Estimates, from a fitted model

Columns: ML-estimated average atomic volume [Å³]; ML-estimated Debye temperature [K]; ML-estimated bulk modulus [GPa]; ML-estimated T_m [kelvins]
B3Cd3VO10 11.1 419 119 1337
BeH8TeN4 10.4 298 16.6 535
Al2Ge4O11 13.3 433 56 1419
TlYTe2 (R-3m) 34 166 32.7 1488
monoclinic CoH10C4NF2 (#14) 8.6 344 17.8 377
Ca8Re2W3O24 12.5 392 101 1613
Mg7AgGeAs3O17 11.6 531 115 1580
Sc3C2N 12.5 709 167 2373
Ag2CrBr4 26 130 22.6 738
CuNa4C5SN3 17.0 281 25.5 778
trigonal GePd10P3 (#164) 14.4 247 169 1334
YbAgW3Se2S6 19.7 236 81 1554
SrAlO3 11.2 563 156 1958
S3N4F2 16.4 191 9.5 302
Sr10P6SeO24 14.6 430 82 1735
HoH2WIO4 15.2 237 46.7 1185
Be2CdZn2O5 10.4 492 149 1775
Nd2Mn3Sb4O12 15.1 317 72 1343
InH10N2Br5O 15.3 197 14.9 525
Cs3NaHf2O6 19.0 250 58 1507
V8H5F2ILa3O 14.0 349 94 1464
La2Ir (Pnma) 29 161 54 1343
As2CuS4 22 211 20.9 667
Cr4GeSb2O 16.1 302 87 1357